Rough figures, taken from calculations and perturbed at random.

For a system consisting of N on O's site next to a vacancy of O in cubic Sc2O3 (Ia-3), the approximate hybrid DFT (HSE06) association energy ((N_O-V_O)⁰ from N_O⁻ + V_O⁺, > 0 is attractive) is about 0.4 eV.
Approximate r2SCAN+rVV10 | a TiSe₂ contact to 1L-h-BN | ideal work of separation (unrelaxed) | about 1.2 J/m^2
Property: association energy (neutral pair from neutral constituents, > 0 is attractive); system: In on Si's site next to Se on Si's site in diamond cubic Si (Fd-3m); approximate hybrid DFT (HSE06) value: 1.88 eV.
Note that the approximate hybrid DFT (HSE06) association energy (neutral pair from neutral constituents, > 0 is attractive) for a defect pair of substitutional Sc on the Al site and substitutional Zr on the Al site in 2H-AlN is about 0.5 eV.
The conduction-band offset (Na₂Te minus Li₂Se) that approximate r2SCAN+rVV10 with HSE06 band edges assigns to Fm-3m Na2Te(111) on Fm-3m Li2Se(111) is about -0.25 eV.
Going by approximate PBE0, the association energy ((B_Si-Ga_Si)⁰ from B_Si⁰ + Ga_Si⁰, > 0 is attractive) for a defect pair of substitutional B on the Si site and substitutional Ga on the Si site in quartz (SiO₂) (P3₂21, No. 154) (remark: the host may rearrange around B_Si–Ga_Si(0)) should be about 1.00 eV.
The value we adopt for the approximate DFT (r2SCAN) conduction-band offset (In₀.₅Al₀.₅As minus In₀.₅Ga₀.₅As) of the In₀.₅Al₀.₅As/In₀.₅Ga₀.₅As(001) interface is about 0.8 eV.
The approximate r2SCAN with HSE06 band edges value of the Schottky barrier to the conduction band for Pb on top of AlN(0001) (remark: this method failed its lab check) is 1.8 eV.
System: the Se-doped a-Ti₀.₅₀Si₀.₅₀/Si contact (wide sample 2, dopant on Si site 1 in the film, next to 2 Ti + 4 Si); functional: approximate HSE06 + spin-orbit coupling; E_seg (bulk → site): -1.7 eV.
With approximate hybrid DFT (HSE06), the metastable donor ionization energy (+/0) for Si on Hf's site next to interstitial N in monoclinic HfO2 (P21/c) is 2.96 eV.
Applied to InGaAs (31.25% In)/InP, pseudomorphic on InP(001), approximate HSE06 + spin-orbit coupling gives the conduction-band offset (InP minus In₀.₃₁₂₅Ga₀.₆₈₇₅As) as about 0.31 eV.
The predicted association energy ((C_N-C_N)⁺ from C_N⁰ + C_N⁺, > 0 is attractive) for a defect pair of substitutional C on the N site and substitutional C on the N site in h-BN, using approximate hybrid DFT (HSE06), is about -0.17 eV.
Here the valence-band offset (MoSeS minus WTeSe) for WTeSe on MoSeS (remark: this method failed a lab check: barrier for holes) is given by approximate r2SCAN+rVV10 with HSE06 band edges as -1.1 eV.
